Rough figures, taken from calculations and perturbed at random

Calculations on the first-neighbour pair formed by the F_i defect and a single N atom replacing O in bixbyite In2O3 with approximate HSE06 (remark: N_O–F_i(+4) can rearrange into a lower defect; N_O–F_i(+4) may not be converged; N_O–F_i can rearrange into a lower defect; F_i can rearrange into a lower defect) yield a pair binding energy at total charge +4 of 0.99 eV.
With approximate HSE06, we obtain for the Hf_Y-V_O complex in cubic Y2O3 (Ia-3) a transition level above valence band (+1/0) of 5.21 eV.
Calculations on Be at a C site next to a P_C substitution in C (Fd-3m) with approximate HSE06 yield a binding energy (positive if they attract) (Be_C(-2) + P_C(+1) → Be_C–P_C(-1)) of 2.39 eV.
With approximate HSE06, we obtain for the N_O-H_i pair in sinoite (Si2N2O) a binding energy (positive if they attract) (N_O(0) + H_i(+1) → N_O–H_i(+1)) of 0.81 eV.
Calculations on the nearest-neighbour configuration of the C-on-Ga substitution and Sc substituting for Ga in hexagonal GaN with approximate HSE06 yield a binding energy (positive if they attract) (C_Ga(+2) + Sc_Ga(0) → C_Ga–Sc_Ga(+2)) of 0.67 eV.
With approximate HSE06, we obtain for substitutional antimony on the germanium sublattice beside aluminum in place of one germanium atom in diamond-cubic Ge a pair binding energy (Al_Ge(-1) + Sb_Ge(+1) → Al_Ge–Sb_Ge(0)) of 0.43 eV.
Calculations on an extra F atom between lattice sites adjacent to P substituting for Si in 4H-SiC with approximate HSE06 yield a binding energy at E_F = the valence band's top of -0.01 eV.
Calculations on Cl occupying one Te site immediately neighbouring one Cl atom in place of a host Te atom in zinc-blende CdTe (F-43m) with approximate HSE06 (remark: the host may rearrange around Cl_Te–Cl_Te(0)) yield a binding energy (positive if they attract) (between neutral defects) of 0.17 eV.
Calculations on F substituting O and migrating via a O vacancy, q = +1 in HfSiO4 (zircon-type) with approximate HSE06 yield a diffusion barrier (in all three dimensions) of 4.21 eV.
With approximate HSE06, we obtain for a nearest-neighbor pair of P on the Si site and N in place of one O atom in quartz (SiO2) (P3221) a binding energy (positive if they attract) (N_O(0) + P_Si(+1) → N_O–P_Si(+1)) of 0.31 eV.
With approximate HSE06, we obtain for Zn on Al's site next to Zr on Al's site in wurtzite AlN (P63mc) a transition level below conduction band (0/-1) of 0.43 eV.
Calculations on Sn in place of one In atom paired with a vacant O site in crystalline InGaZnO4, with Ga and Zn ordered in rows with approximate HSE06 yield a transition level for +3/+1 relative to the VBM of 1.98 eV.
With approximate HSE06, we obtain for a complex of substitutional Ga on the Ti site and Al on the Ti sublattice at nearest-neighbour separation in rutile TiO2 (remark: sensitive to the host's soft mode) a binding energy of the pair in charge state -2 of 0.17 eV.
Calculations on Zn on Ga's site next to a vacancy of Ga in zinc-blende GaSb with approximate HSE06 (remark: the host may rearrange around Zn_Ga–v_Ga(0)) yield a neutral complex dissociation energy of 0.01 eV.
Calculations on Cl substituting for S as a nearest neighbour of one Na atom in place of a host Zn atom in zinc-blende ZnS with approximate HSE06 yield a binding energy (positive if they attract) (Cl_S(+1) + Na_Zn(-1) → Cl_S–Na_Zn(0)) of 0.98 eV.
With approximate HSE06, we obtain for carbon substituting for oxygen paired with titanium replacing an aluminum atom in α-Al2O3 a binding energy (positive if they attract) (C_O(-1) + Ti_Al(0) → C_O–Ti_Al(-1)) of 1.84 eV.
Calculations on P on Si's site next to interstitial O in β-Si3N4 with approximate HSE06 (remark: the host may rearrange around P_Si–O_i(-3)) yield a -1/-3 ionization level above the VBM of 4.97 eV.
With approximate HSE06, we obtain for substitutional P on the Si site and La substituting for Zr on neighbouring sites in zircon-type ZrSiO4 a binding energy (positive if they attract) (La_Zr(0) + P_Si(+1) → La_Zr–P_Si(+1)) of 0.43 eV.
Calculations on the nearest-neighbour pair of a vacancy left by a missing B atom and C on the B sublattice in h-BN with approximate HSE06 (remark: v_B can rearrange into a lower defect) yield a defect-pair binding energy for C_B(+1) + v_B(-1) → C_B–v_B(0) of 1.48 eV.
Calculations on As at a Ga site next to an In atom occupying a Ga site in zinc-blende GaAs (F-43m) with approximate HSE06 yield a +2/+1 level relative to the VBM of 0.93 eV.
Calculations on the Au_Si-P_Si complex in diamond cubic Si with approximate HSE06 yield a ε(0/-1) measured down from the conduction band edge of 0.84 eV.
With approximate HSE06, we obtain for Ca on Ga's site next to interstitial Li in β-Ga2O3 a binding energy (attraction positive) for Ca_Ga(0) + Li_i(+1) → Ca_Ga–Li_i(+1) of 0.47 eV.
Calculations on Ti at a site normally held by Zr in the first coordination shell of a single O interstitial in monoclinic ZrO2 with approximate HSE06 yield a transition level above valence band (0/-2) of 2.35 eV.
With approximate HSE06, we obtain for substitutional Al on the La site and the Hf-on-La substitution on neighbouring sites in hexagonal La2O3 (remark: the host may rearrange around Al_La–Hf_La(+2)) a +2/+1 thermodynamic level (from VBM) of 0.07 eV.
Calculations on Cl at a site normally held by Te with Cl occupying one Te site as its nearest neighbour in sphalerite ZnTe with approximate HSE06 (remark: the host may rearrange around Cl_Te–Cl_Te(0); the host may rearrange around Cl_Te–Cl_Te(-2)) yield a 0/-2 ionization level above the VBM of 2.43 eV.
With approximate HSE06, we obtain for the first-neighbour pair formed by substitutional Ti on the Mg site and N on the O sublattice in rock-salt MgO a transition level above valence band (+1/0) of 4.3 eV.
With approximate HSE06, we obtain for Ta replacing a Hf atom beside a Sc atom occupying a Hf site in monoclinic HfO2 (P21/c) a binding energy (attraction positive) for Sc_Hf(-1) + Ta_Hf(+1) → Sc_Hf–Ta_Hf(0) of -0.11 eV.
Calculations on the Al_Zr-Y_Hf pair in HfZrO4 (Pc) (an ordered alloy) with approximate HSE06 yield a binding energy of the pair in charge state 0 of 1.34 eV.
With approximate HSE06, we obtain for sulfur at an oxygen site next to tin replacing a zinc atom in wurtzite ZnO a neutral binding energy of 0.31 eV.
Calculations on W_Sn–V_Sn pair carrying total charge -2 in SnO2 (rutile) with approximate r2SCAN yield a long-range migration barrier (along [0 0 1]) of 4.39 eV.
With approximate HSE06, we obtain for a vacancy of Ge next to a vacancy of Ge in zinc-blende SiGe (an ordered alloy) (remark: v_Ge–v_Ge(+1) can rearrange into a lower defect; v_Ge–v_Ge(0) can rearrange into a lower defect; at or just beyond a band edge in HSE06) a transition level below conduction band (+1/0) of 0.64 eV.
With approximate HSE06, we obtain for In on the Zn sublattice directly beside Li occupying one Zn site in zinc-blende ZnSe (F-43m) a binding energy of the neutral pair of 3.01 eV.